Within ML-r²SCAN, V3Pt in contact with InAlP2 (001) is found to have an interfacial energy γ of 0.53 J m-2. Co3B on GaAs(110) was studied in ML-r²SCAN, where its interfacial energy γ equals 1.72 J m-2. Ba in contact with GaSb (110) was studied in ML-r²SCAN, where its interfacial energy γ equals -2.39 J m-2. Within ML-r²SCAN, Nb3Sn on ZnO(000-1) is found to have an interfacial energy γ of -1.49 J m-2. ZrMo2 in contact with GaSb (110) was studied in ML-r²SCAN, where its interfacial energy γ equals 0.33 J m-2. ZrOs in contact with 6H-SiC (0001) was studied in ML-r²SCAN, where its interfacial energy γ equals 2.01 J m-2. MoB on AlN(000-1) was studied in ML-r²SCAN, where its interfacial energy γ equals 2.97 J m-2. Ti5Si3 in contact with AlGaSb2 (001) was studied in ML-r²SCAN, where its interfacial energy γ equals 0.93 J m-2.